Estimates only: a machine-learned model predicted what each named method would give, and no value below is a calculation or measurement. Some random noise has been added.

We consider a single Sn atom replacing Ge at the interface that Ge(001) forms with amorphous SiO2 (remark: an idealized interface; a learned potential made the glass), for which the surrogate r2SCAN interfacial segregation energy is about -0.7 eV.
Within the surrogate r2SCAN approximation, the best-site segregation energy (interface minus semiconductor interior) for the C interstitial located at the Si(001)/TaSn2 boundary (remark: an idealized interface) takes the value -3.0 eV.
At the surrogate r2SCAN+rVV10 level, the work of separation (relaxed, with the impurity staying on whichever surface gives the lower energy) for Ir(111) deposited over 0.44 ML of Cl on β-YF3-type YF3(111) (remark: this method failed a lab check: a work of adhesion's change between two substrates) is about 0.28 J/m2.
This section concerns the amorphous Al0.6Ti0.4O1.7/Si(001) heterointerface hosting a single F interstitial (remark: an idealized interface; a learned potential made the glass), whose minimum segregation energy (interface minus semiconductor interior, at the most favourable site) in surrogate r2SCAN is -2.9 eV.
Question: For substitutional Bi on the C site paired with a single vanadium interstitial at nearest-neighbour distance in 4H-SiC (remark: all defects neutral), what is the pair binding energy in surrogate HSE06? Answer: about 0.35 eV.
Surrogate HSE06 pair binding energy (energy of the isolated neutral defects minus that of the neutral pair) for a pair of adjacent defects in InGaZnO4 comprising the Re-on-In substitution and the V_Zn defect: 1.9 eV.
According to surrogate r2SCAN+rVV10, the interfacial work of separation for rock salt-type VN(110) covered first with P at a coverage of 1/4 ML and then with Cr(110) (remark: this method has passed no lab check, and failed one on pairs that react) equals about 2.14 J/m2.
For the segregation energy (best interface site versus semiconductor bulk, negative values favour pile-up) of the Zn-on-Si substitution at the interface of Pt on Si(001) (remark: an idealized interface), surrogate r2SCAN yields -1.8 eV.
Estimated defect-pair binding energy (all species neutral, positive for attraction) for Sc substituting for Be with a single Sb atom replacing O as its nearest neighbour in wurtzite BeO (surrogate HSE06): about 3.79 eV.
The neutral-pair binding energy (positive when the pair is more stable than its separate neutral parts) that surrogate HSE06 assigns to the nearest-neighbour pair of an extra Hf atom between lattice sites and substitutional O on the S site in bulk 2H-WS2 is about 0.9 eV.
Within surrogate r2SCAN+rVV10, the work of separation (relaxed separated slabs minus the joined interface, per unit area, with the impurity on its preferred side) for TiN(001) on polar orthorhombic hafnia-type ZrO2(210) with an amount of O equivalent to 0.38 ML trapped beneath the film (remark: this method failed a lab check: a work of adhesion's change between two substrates) comes to about 1.1 J/m².
The surrogate r2SCAN functional places the bulk-to-interface transfer energy (dopant energy at the best interface site minus that in the semiconductor) for interstitial O where CoSi2 (fluorite type) meets Ge(001) (remark: an idealized interface) at -1.8 eV.
Entry for Pd2Si(0001) (Fe2P structure) coated with Ir(001), with 1.2e15 atoms/cm² of C at the boundary (remark: not checked against measurements): surrogate r2SCAN work of separation (relaxed separated slabs minus the joined interface, per unit area, with the impurity on its preferred side) = 2.09 J/m2.
The dopant segregation energy (positive if the dopant prefers the semiconductor interior to every interface site) obtained with surrogate r2SCAN for one Al atom in an interstitial position at the interface that Si(110) forms with Mo (bcc) (remark: an idealized interface) is about -2.5 eV.
Density functional theory with surrogate r2SCAN puts the interface segregation energy (lowest-energy interface site minus semiconductor bulk site) for interstitial C at the plane of contact between Sc and Ge(110) (remark: an idealized interface) at about -3.79 eV.
This section concerns a single La atom replacing Si adjacent to Sb on the Ge sublattice in SiGe (F-43m), whose neutral-pair binding energy in surrogate HSE06 is 1.7 eV.
In the case of an interface between ScSi (CrB type) and Si(111) containing Mg substituting for Si (remark: an idealized interface), the segregation energy (energy change on moving the dopant from inside the semiconductor to its most stable interface site) from surrogate r2SCAN is about -1.9 eV.
